Estimates for ideal, clean interfaces

film of BaGeF$_{6}$(10$\bar{1}$0) (R$\bar{3}$m) on CaO(100) (Fm$\bar{3}$m) by ML-predicted r2SCAN+rVV10 -> work of separation W$_{sep}$ 0.3 J/m^2
film of FePt(101) (P4/mmm) on WP$_{2}$(021) (Cmc2$_{1}$) by ML-predicted r2SCAN+rVV10 -> work of separation W$_{sep}$ 2.45 J/m^2
P6/mmm TaB2(10-12) on Pm-3m RuAl(100) by ML-predicted r2SCAN+rVV10 -> work of separation W$_{sep}$ 5.14 J/m^2
film of PdTe$_{2}$(0001) (P$\bar{3}$m1) on CaSe(100) (Fm$\bar{3}$m) by ML-predicted r2SCAN+rVV10 (remark: this method failed a lab check: work of separation) -> work of separation W$_{sep}$ 0.38 J/m^2
film of MgTe$_{2}$O$_{5}$(001) (Pbcn) on CsBr(110) (Pm$\bar{3}$m) by ML-predicted r2SCAN+rVV10 -> work of separation W$_{sep}$ 0.29 J/m^2
film of NdTe(100) (Fm$\bar{3}$m) on BP(110) (F$\bar{4}$3m) by ML-predicted r2SCAN+rVV10 (remark: this method failed a lab check: work of separation) -> work of separation W$_{sep}$ 1.34 J/m^2
film of Tc(0001) (P6$_{3}$/mmc) on Ba$_{2}$ZnSb$_{2}$(011) (Ibam) by ML-predicted r2SCAN+rVV10 (remark: this method failed a lab check: work of separation) -> work of separation W$_{sep}$ 1.85 J/m^2
P42/mnm SnO2(101) on P21212 As2SO6(001) by ML-predicted r2SCAN+rVV10 -> work of separation W$_{sep}$ 0.66 J/m^2
film of MoSi$_{2}$(101) (I4/mmm) on LiTaO$_{3}$(11$\bar{2}$0) (R3c) by ML-predicted r2SCAN+rVV10 (remark: this method failed a lab check: work of separation) -> work of separation W$_{sep}$ 1.42 J/m^2
film of Se(10$\bar{1}$0) (P3$_{1}$21) on CaSb$_{2}$O$_{6}$(11$\bar{2}$0) (P$\bar{3}$1m) by ML-predicted r2SCAN+rVV10 -> work of separation W$_{sep}$ 0.34 J/m^2
film of Sr(0001) (P6$_{3}$/mmc) on CoSi$_{2}$(111) (Fm$\bar{3}$m) by ML-predicted r2SCAN+rVV10 -> work of separation W$_{sep}$ 2.11 J/m^2
film of V$_{3}$Ge(110) (Pm$\bar{3}$n) on Sr$_{4}$As$_{2}$O(001) (I4/mmm) by ML-predicted r2SCAN+rVV10 (remark: this method failed a lab check: work of separation) -> work of separation W$_{sep}$ 1.6 J/m^2
Ti$_{2}$N(111) covered by Sn(100) by ML-predicted r2SCAN+rVV10 (remark: this method has passed no lab check, and failed one on pairs that react) -> work of separation W$_{sep}$ 1.99 J/m^2
film of ZrO$_{2}$(001) (P4$_{2}$/nmc) on GaN(11$\bar{2}$0) (P6$_{3}$mc) by ML-predicted r2SCAN+rVV10 -> work of separation W$_{sep}$ 1.34 J/m^2
film of Al(111) (Fm$\bar{3}$m) on CoAl(100) (Pm$\bar{3}$m) by ML-predicted r2SCAN+rVV10 -> work of separation W$_{sep}$ 5.74 J/m^2
P6422 TaSi2(10-10) on Fm-3m Ag(110) by ML-predicted r2SCAN+rVV10 -> work of separation W$_{sep}$ 2.21 J/m^2
film of Ti$_{2}$GaN(10$\bar{1}$0) (P6$_{3}$/mmc) on V$_{2}$AlC(10$\bar{1}$0) (P6$_{3}$/mmc) by ML-predicted r2SCAN+rVV10 -> work of separation W$_{sep}$ 4.54 J/m^2
film of PrHg(111) (Pm$\bar{3}$m) on Mg$_{2}$V$_{2}$O$_{7}$(001) (P$\bar{1}$) by ML-predicted r2SCAN+rVV10 (remark: this method failed a lab check: work of separation) -> work of separation W$_{sep}$ 1.45 J/m^2
film of RuB$_{2}$(001) (Pmmn) on BaSiO$_{3}$(001) (P2$_{1}$2$_{1}$2$_{1}$) by ML-predicted r2SCAN+rVV10 (remark: this method failed a lab check: work of separation) -> work of separation W$_{sep}$ 1.91 J/m^2
film of Ba$_{3}$SnO(110) (Pm$\bar{3}$m) on RhSi(110) (P2$_{1}$3) by ML-predicted r2SCAN+rVV10 -> work of separation W$_{sep}$ 1.4 J/m^2
film of Ca$_{4}$As$_{2}$O(001) (I4/mmm) on SnF$_{4}$(001) (I4/mmm) by ML-predicted r2SCAN+rVV10 -> work of separation W$_{sep}$ 0.63 J/m^2
Fd-3m TiW(100) [bcc (100)] on R-3c Ni3C(10-14) by ML-predicted r2SCAN+rVV10 -> work of separation W$_{sep}$ 5.14 J/m^2
film of Pd(110) (Fm$\bar{3}$m) on HgCdTe$_{2}$(112) (P$\bar{4}$m2) [zincblende (110)] by ML-predicted r2SCAN+rVV10 (remark: this method failed a lab check: work of separation) -> work of separation W$_{sep}$ 2.35 J/m^2
film of RbNdO$_{2}$(10$\bar{1}$4) (R$\bar{3}$m) on ZnS(110) (F$\bar{4}$3m) by ML-predicted r2SCAN+rVV10 -> work of separation W$_{sep}$ 0.6 J/m^2